Estimated by a model fitted to DFT

Compound, Symmetry, Case, Method, Remark, Result
zinc-blende GaAs, F-43m, Cu on Ga's site next to Li on Ga's site, estimated DFT-HSE06, -, binding energy (positive if they attract) (between neutral defects) 0.44 eV
wurtzite GaN, P63mc, P on Ga's site next to Zr on Ga's site, surrogate DFT-HSE06, -, binding energy (positive if they attract) (P_Ga(+2) + Zr_Ga(+1) → P_Ga–Zr_Ga(+3)) -0.74 eV
anatase TiO2, I41/amd, S on O's site next to a vacancy of Ti, ML-DFT-HSE06, shallow levels aren't counted, transition level above valence band (+3/+2) 2.05 eV
Sc2O3 (scandia), Ia-3, "vacancy-assisted diffusion of substitutional lithium on scandium sites, bixbyite, charge state -5", surrogate DFT-r2SCAN, -, migration barrier 1.88 eV